| Compound | Symmetry | System | Functional | Remark | Result |
|---|---|---|---|---|---|
| (001)-oriented AcY3Te6 surface | No. 11 | from the bulk band edges | ML-DFT-r2SCAN | - | ionization energy 4.70 eV |
| Sr9Hf6Al4Cd2O29 | No. 14 | - | ML-r2SCAN+U | - | formation energy -3.41 eV/atom |
| BaMg6Ta2Sb6O27 | No. 2 | Vac_O | ML-DD-RSH-CAM | further charges may be stable | transition level above valence band (+1/0) 4.04 eV |
| ScSnSe3 | No. 162 | - | ML-HSE06 with spin-orbit coupling | - | estimated band gap 0.91 eV |